Estimates, from a fitted model

For each compound: ML-estimated energy gap [eV]; ML-estimated total thermal conductivity [W/(m K)]; ML-estimated bulk modulus [GPa]; ML-estimated H_V [gigapascals]
NaSi₂P₃ (#15) is 1.94, 7.6, 50, 5.7
CsAg₀.₉₈Na₀.₀₂N₂O₆ is 3.72, 0.67, 19.5, 0.85
YScSi₀.₆Ge₁.₄O₇ is 5.71, 3.70, 158, 9.1
Mg₁.₄₂Ti₀.₅₈N₂ is 2.53, 7.0, 125, 10.2
K1.95Na0.05O is 2.87, 2.20, 32.4, 1.02
CrRuO₃ is 0.74, 9.6, 209, 15.2
Sr₀.₉₈Ba₀.₀₂AgAs is 0.64, 1.82, 53, 2.28
Ce₁.₄Dy₀.₆CN₂O₂ is 2.83, 3.82, 111, 6.9